Estimates for ideal, clean interfaces

Calculations on the NiGe (001)/LiF (100) interface with ML-estimated r2SCAN+rVV10 (remark: this method failed a lab check: work of separation) yield a work of separation W_sep of 0.35 J m⁻².
Calculations on Fm-3m TaC(100) on P-3m1 ZrS2(0001) with ML-estimated r2SCAN+rVV10 (remark: this method failed a lab check: work of separation) yield a work of separation W_sep of 0.96 J m⁻².
With ML-estimated r2SCAN+rVV10, we obtain for RuAl (110)/Nb2C (01−12) (anti-CdI2 type) (remark: this method has passed no lab check, and failed one on pairs that react) a work of separation W_sep of 3.77 J m⁻².
Calculations on the BaAg5 (11-21)/MgTiO3 (01-12) interface with ML-estimated r2SCAN+rVV10 (remark: this method failed a lab check: work of separation) yield a work of separation W_sep of 0.92 J m⁻².
With ML-estimated r2SCAN+rVV10, we obtain for Pm-3m Sr3SnO(100) on I4/mmm Ca4Sb2O(001) (remark: this method failed a lab check: work of separation) a work of separation W_sep of 0.71 J m⁻².
Calculations on Pm-3m RuAl(100) on Fd-3m LaMg2(100) with ML-estimated r2SCAN+rVV10 yield a work of separation W_sep of 3.8 J m⁻².
With ML-estimated r2SCAN+rVV10, we obtain for I-4 Ni3P(101) on I41/a SrAu2O4(110) (remark: this method failed a lab check: work of separation) a work of separation W_sep of 3.14 J m⁻².
Calculations on the RbTmS2 (10-14)/BeTe (110) interface with ML-estimated r2SCAN+rVV10 yield a work of separation W_sep of 0.46 J m⁻².
Calculations on the K2HgO2 (001)/MgSe (100) interface with ML-estimated r2SCAN+rVV10 yield a work of separation W_sep of 0.4 J m⁻².
With ML-estimated r2SCAN+rVV10, we obtain for the Sc2C (0001)/Fe (100) interface a work of separation W_sep of 3.26 J m⁻².
With ML-estimated r2SCAN+rVV10, we obtain for R-3m Sb(0001) on I4/mcm CuAl2(101) a work of separation W_sep of 0.87 J m⁻².
Calculations on the ScAl3 (100)/YSe (100) interface with ML-estimated r2SCAN+rVV10 yield a work of separation W_sep of 1.81 J m⁻².
Calculations on R-3c Ga2O3(01-12) on C2/c Ta2O5(110) with ML-estimated r2SCAN+rVV10 yield a work of separation W_sep of 1.24 J m⁻².
With ML-estimated r2SCAN+rVV10, we obtain for the HfMo2 (100)/FePt (101) interface a work of separation W_sep of 3.98 J m⁻².
Calculations on the NbSi2 (0001)/MgCu2 (111) interface with ML-estimated r2SCAN+rVV10 yield a work of separation W_sep of 4.17 J m⁻².
With ML-estimated r2SCAN+rVV10, we obtain for Pt (001)/N-terminated Ta2N (−12−11) (ε-Fe2N type) (remark: this method has passed no lab check, and failed one on pairs that react) a work of separation W_sep of 4.5 J m⁻².